formula & space group & system & theory & remark & (0/-) acceptor level above the valence band [eV] \\
\hline
Sn$_2$Ag$_3$Ge$_3$P$_6$ & I-43m & N dopant on a P site & ML-r2SCAN with HSE06 band edges & further charges may be stable & 0.34 \\